Zr₃Ir₂Au₃ in P-62m by ML-r²SCAN -> interband ε2 (0.75 eV) 56